Machine-learning estimates, not calculations

[surrogate HSE06] beta-Ga2O3, one Cr atom in an interstitial position with F substituting for O as its nearest neighbour: binding energy (positive if they attract) (F_O(+1) + Cr_i(0) → F_O–Cr_i(+1)) = 0.17 eV